Machine-learning estimates, not calculations

With surrogate r2SCAN+rVV10, we obtain for I4/mmm In(001) on P42/mnm TaO2(101) an interfacial work of separation of 1.05 J/m².
With surrogate r2SCAN+rVV10, we obtain for PtGe(001) deposited on Ta2C(01-11) an interfacial work of separation of 2.98 J/m².
Calculations on Mo5Si3(101) deposited on Mo2C(010) with surrogate r2SCAN+rVV10 yield an interfacial work of separation of 5.07 J/m².
With surrogate r2SCAN+rVV10, we obtain for Nb3Pt(111) deposited on cubic ZnS(111)A (remark: this method failed a lab check: work of separation) an interfacial work of separation of 2.77 J/m².
With surrogate r2SCAN+rVV10, we obtain for Pnma GeS(100) on Pbca ZnAs(001) an interfacial work of separation of 0.4 J/m².
Calculations on PaAs(100) deposited on SiC(110) (F-43m) with surrogate r2SCAN+rVV10 (remark: this method failed a lab check: work of separation) yield an interfacial work of separation of 1.98 J/m².
With surrogate r2SCAN+rVV10, we obtain for Pnma PdSi(101) on I-43d Y2C3(100) an interfacial work of separation of 2.02 J/m².
With surrogate r2SCAN+rVV10, we obtain for TiSe(10-10) deposited on BaO2(001) (remark: this method failed a lab check: work of separation) an interfacial work of separation of 0.46 J/m².
With surrogate r2SCAN+rVV10, we obtain for the Sr(111)/LaAlO3(10−10) interface (remark: this method failed a lab check: a work of adhesion's change between two substrates) an interfacial work of separation of 0.94 J/m².
Calculations on Co(0001) on C(001) (diamond structure) with surrogate r2SCAN+rVV10 (remark: this method failed its lab check) yield an interfacial work of separation of 3.61 J/m².
With surrogate r2SCAN+rVV10, we obtain for tetragonal YSi2(001) deposited on RuO2(110) an interfacial work of separation of 3.1 J/m².
Calculations on V(100) deposited on MgCu2(100) with surrogate r2SCAN+rVV10 yield an interfacial work of separation of 3.47 J/m².
With surrogate r2SCAN+rVV10, we obtain for ZrS(001) deposited on CuAl2(211) an interfacial work of separation of 0.99 J/m².
Calculations on Fm-3m SrS(100) on Cmc21 BaMgF4(010) with surrogate r2SCAN+rVV10 yield an interfacial work of separation of 0.73 J/m².
With surrogate r2SCAN+rVV10, we obtain for RhTe(10-10) deposited on AlNbO4(001) (remark: this method failed a lab check: work of separation) an interfacial work of separation of 0.27 J/m².
With surrogate r2SCAN+rVV10, we obtain for P-421c Pd4Se(001) on Fm-3m Na2Te(110) (remark: this method failed a lab check: work of separation) an interfacial work of separation of 1.28 J/m².